Rough figures, taken from calculations and perturbed at random

## wurtzite AlN (P63mc), Hf_Al-H_i pair
approximate HSE06 results
remark: at or just beyond a band edge in HSE06
E(-1/-2) − E_VBM: 5.56 eV

## diamond cubic Si (Fd-3m), Sn_Si-Fe_i pair
approximate HSE06 results
distance of the +1/0 level below the conduction band: 0.11 eV

## α-Ge, substitutional N on the Ge sublattice paired with a H atom at an interstitial site
approximate HSE06 results
Fermi-level-dependent binding energy at mid-gap: 2.6 eV

## C (Fd-3m), interstitial Co diffusion, diamond-cubic, charge 0, unpaired electrons: 1
approximate HSE06 results
migration enthalpy (in all three dimensions): 0.29 eV

## α-Al2O3, single Y atom replacing Al and substitutional Ca on the Al site side by side
approximate HSE06 results
transition level for +2/+1 relative to the VBM: 0.15 eV

## α-quartz SiO2, Ga occupying one Si site paired with S substituting for O at nearest-neighbour distance
approximate HSE06 results
binding energy when E_F lies at the conduction band's bottom: 0.68 eV

## Si2N2O (Cmc21), H migration by the interstitial mechanism, orthorhombic, charge -1
approximate HSE06 results
hopping barrier for long-range diffusion (along [0 1 0]): 0.81 eV

## zinc-blende GaP, complex of one Si atom in place of a host Ga atom and substitutional Si on the Ga site at nearest-neighbour separation
approximate HSE06 results
binding energy for Si_Ga(+1) + Si_Ga(+1) → Si_Ga–Si_Ga(+2): -0.47 eV

## cubic BAs, Be_B substitution next to Si replacing a B atom
approximate HSE06 results
neutral binding energy: 2.16 eV

## monoclinic HfO2 (P21/c), nearest-neighbor pair of magnesium on the hafnium site and substitutional indium on the hafnium sublattice
approximate HSE06 results
remark: the host may rearrange around In_Hf–Mg_Hf(+2); the host may rearrange around In_Hf(+1); the host may rearrange around Mg_Hf(+2)
binding energy with the Fermi level at the host's own trapped hole's level: 0.7 eV

## BeO, H_i^+1, wurtzite
approximate HSE06 results
hopping barrier for long-range diffusion (within the (0 0 1) plane): 0.46 eV

## hexagonal La2O3, Ge_La-N_O pair
approximate HSE06 results
remark: Ge_La–N_O(+5) may not be converged
+5/+3 ionization level above the VBM: 1.73 eV

## In0.5Ga0.5As, with In and Ga in alternate (001) planes (the real alloy is mostly random), nearest-neighbour pair of substitutional Sn on the In site and an extra H atom between lattice sites
approximate HSE06 results
+2/0 ionization level above the VBM: 0.71 eV

## 2H-WSe2 (P63/mmc), chlorine on the selenium site paired with oxygen in place of one selenium atom
approximate HSE06 results
E(+1/0) − E_VBM: 0.85 eV

## cuprite Cu2O, complex of a Cl_O substitution and substitutional Mg on the Cu sublattice
approximate HSE06 results
remark: Cl_O–Mg_Cu(0) can rearrange into a lower defect; Cl_O–Mg_Cu can rearrange into a lower defect; the host may rearrange around Cl_O(-1)
binding energy (positive if they attract) (Cl_O(-1) + Mg_Cu(+1) → Cl_O–Mg_Cu(0)): 1.23 eV

## rutile SnO2 (P42/mnm), complex of a N atom occupying an O site and Sb in place of one Sn atom
approximate HSE06 results
defect-pair binding energy for N_O(-1) + Sb_Sn(+1) → N_O–Sb_Sn(0): 0.59 eV

## zinc-blende ZnSe, N at a site normally held by Se adjacent to the N-on-Se substitution
approximate HSE06 results
remark: the host may rearrange around N_Se–N_Se(+2)
(+3/+2) level measured from the valence band maximum: 0.46 eV

## zircon-type ZrSiO4, substitutional P on the Si sublattice beside N on the O site
approximate HSE06 results
pair binding energy (N_O(-1) + P_Si(+1) → N_O–P_Si(0)): 1.35 eV

## crystalline InGaZnO4, with Ga and Zn ordered in rows, interstitially diffusing Mg with charge +2
approximate r2SCAN results
long-range migration barrier (along [0 1 0]): 1.17 eV

## quartz-type GeO2, nearest-neighbor pair of a missing oxygen atom and a vacancy on the germanium site
approximate HSE06 results
remark: the host may rearrange around v_Ge–v_O(0); v_Ge–v_O(0) may not be converged; v_Ge–v_O can rearrange into a lower defect; v_Ge can rearrange into a lower defect
binding energy with pair and constituents neutral: 3.88 eV

## bixbyite Y2O3, Ca_Y-H_i complex
approximate HSE06 results
neutral binding energy: 4.23 eV

## monoclinic ZrO2, one Si atom in place of a host Zr atom paired with Sc substituting for Zr at nearest-neighbour distance
approximate HSE06 results
E_B (neutral): 0.76 eV

## rock-salt MgO, Ti-on-Mg substitution immediately neighbouring one Ga atom in place of a host Mg atom
approximate HSE06 results
pair binding energy (Ga_Mg(+1) + Ti_Mg(+1) → Ga_Mg–Ti_Mg(+2)): -0.26 eV

## anatase TiO2 (I41/amd), 1NN complex of the O vacancy with substitutional F on the O site
approximate HSE06 results
binding energy (positive if they attract) (Fermi level at the host's own trapped hole's level): 0.08 eV

## zinc-blende SiGe (F-43m), nearest-neighbor pair of tin on the germanium site and substitutional gallium on the silicon sublattice, an ordered alloy
approximate HSE06 results
remark: Sn_Ge(0) can rearrange into a lower defect
binding energy at E_F = the conduction band's bottom: -0.42 eV

## hafnon (HfSiO4), Si at a site normally held by Hf next to one H atom in an interstitial position
approximate HSE06 results
binding energy associated with Si_Hf(0) + H_i(-1) → Si_Hf–H_i(-1): 2.35 eV

## rhombohedral LaAlO3 (R-3c), single Mg atom replacing Al with the Mg-on-Al substitution as its nearest neighbour
approximate HSE06 results
remark: the host may rearrange around Mg_Al–Mg_Al(0)
binding energy of the neutral pair: 0.56 eV

## wurtzite ZnO, substitutional Ag on the Zn sublattice
approximate HSE06 results
transition level for +1/0 relative to the VBM: 0.35 eV

## zinc-blende GaAs (F-43m), B_Ga-V_As complex
approximate HSE06 results
remark: the host may rearrange around B_Ga–v_As(-1); B_Ga–v_As can rearrange into a lower defect
position of the +1/-1 level above the VBM: 1.33 eV

## 4H-SiC, Ti substituting for Si next to N substituting for C
approximate HSE06 results
reaction energy gain for N_C(+1) + Ti_Si(-1) → N_C–Ti_Si(0): 1.2 eV

## β-Si3N4, nearest-neighbor pair of a Si atom occupying a N site and P replacing a Si atom
approximate HSE06 results
remark: P_Si–Si_N(+2) can rearrange into a lower defect; the host may rearrange around P_Si–Si_N(+2); P_Si–Si_N(0) can rearrange into a lower defect; P_Si–Si_N can rearrange into a lower defect
charge transition level (+2/0) below the conduction band minimum: 3.28 eV

## cubic In2O3, Ti at a site normally held by In immediately neighbouring the O interstitial
approximate HSE06 results
defect-pair binding energy for Ti_In(+1) + O_i(-2) → Ti_In–O_i(-1): 1.09 eV